Formula & Symmetry & Method & Reflectance (450 nm) [%] \\
\hline
W$_{2}$Rh$_{21}$B$_{6}$ & Fm$\bar{3}$m, cubic & ML-DFT-r2SCAN & 63 \\
Nb5Ge2Mo5 & C2/m & ML-DFT-r2SCAN & 57 \\
Hg2In3Zn & P-4m2 & ML-DFT-r2SCAN & 82 \\
Sc$_{2}$RuGa & Fm$\bar{3}$m, cubic & ML-DFT-r2SCAN & 45 \\